Machine-learning estimates for known or invented materials.

With ML-DFT-r2SCAN, we obtain for Sc16In4Os9Ru3 (R3m) a SOC-corrected formation energy of -0.49 eV/atom.